A fitted model's guesses for possibly hypothetical materials (not simulated directly):

Compound & Space group & Theory & CBM effective mass [m_0] \\
\hline
ScNF₆ & #166 & ML-r2SCAN & 5 \\